CaCoIr (Imma) was studied in ML-r2SCAN, where its real dielectric function ε1(633 nm) equals -6.1.
Within ML-r2SCAN, YCaAu2 (Fm-3m) is found to have a real dielectric function ε1(633 nm) of -5.1.
WGa5 (R-3c, No. 167) was studied in ML-r2SCAN, where its real dielectric function ε1(633 nm) equals 14.1.
Within ML-r2SCAN, Hf4GaB3 (P6_3/mmc, No. 194) is found to have a real dielectric function ε1(633 nm) of 3.4.
Mg4TaVPd9Rh9 (P31m, No. 157) was studied in ML-r2SCAN, where its real dielectric function ε1(633 nm) equals -11.0.
Within ML-r2SCAN, CaLa2Cu2Ge2Pt4 (Pmm2, No. 25) is found to have a real dielectric function ε1(633 nm) of -0.9.
Cu3PdSbSe5 (P-1, No. 2) was studied in ML-r2SCAN, where its real dielectric function ε1(633 nm) equals 3.8.
Co7Pt6 (R-3m, No. 166) was studied in ML-r2SCAN, where its real dielectric function ε1(633 nm) equals -11.3.
MgZrGe2 (I4/mmm, No. 139) was studied in ML-r2SCAN, where its real dielectric function ε1(633 nm) equals 6.1.
Within ML-r2SCAN, Mn4Pd2Ge3 (Amm2) is found to have a real dielectric function ε1(633 nm) of 0.2.
Mo5GaC2 (Immm, No. 71) was studied in ML-r2SCAN, where its real dielectric function ε1(633 nm) equals -0.4.
Within ML-r2SCAN, LaPd2Sb2 (P4/nmm, No. 129) is found to have a real dielectric function ε1(633 nm) of 1.8.
Within ML-r2SCAN, Mg4ZnGa2 (Immm, No. 71) is found to have a real dielectric function ε1(633 nm) of -14.0.
Within ML-r2SCAN, V4Si (C2/c) is found to have a real dielectric function ε1(633 nm) of 1.6.
Within ML-r2SCAN, MgTi2Pd2CuSi2 (P-4m2, No. 115) is found to have a real dielectric function ε1(633 nm) of 5.0.
Within ML-r2SCAN, AgZn6Au2 (Immm, No. 71) is found to have a real dielectric function ε1(633 nm) of -19.8.
Within ML-r2SCAN+rVV10, CuGeTe4 (C2/m, No. 12) is found to have a real dielectric function ε1(633 nm) of -25.9.
Within ML-r2SCAN, Y12Pd6Bi (Im-3, No. 204) is found to have a real dielectric function ε1(633 nm) of -0.3.
Within ML-r2SCAN, ScCo4In (F-43m, No. 216) is found to have a real dielectric function ε1(633 nm) of -5.9.
NaCu3Sb2 (R-3m, No. 166) was studied in ML-r2SCAN, where its real dielectric function ε1(633 nm) equals 6.4.
BiPtSi2 (Cmcm, No. 63) was studied in ML-r2SCAN, where its real dielectric function ε1(633 nm) equals 4.2.
Y2HfNi3Si4 (P-4m2, No. 115) was studied in ML-r2SCAN, where its real dielectric function ε1(633 nm) equals 2.9.
Hf6IrGe2 (P-62m, No. 189) was studied in ML-r2SCAN, where its real dielectric function ε1(633 nm) equals 1.1.
Y2V3Ag (P6_3/mmc, No. 194) was studied in ML-r2SCAN, where its real dielectric function ε1(633 nm) equals -2.3.